Machine-learning estimates (not first-principles results):

ML-r²SCAN+U gives TiIn2SnO6 (R3, no. 146) a speed of sound (transverse waves) of 2.68 km s⁻¹.

ML-r²SCAN predicts that SrCa2Sc3Ga8 (Pc, no. 7) has a speed of sound (transverse waves) of 2.90 km s⁻¹.